Estimated by a model fitted to DFT

crystal & system & method & result \\
\hline
monoclinic ZrO2 & Ba_Zr-La_Zr complex & estimated HSE06 & binding energy of the pair in charge state -3 -0.09 eV \\
bixbyite In2O3 & Al_In substitution next to S replacing an O atom & surrogate HSE06 & binding energy (positive if they attract) (Al_In(0) + S_O(+2) → Al_In–S_O(+2)) 0.76 eV \\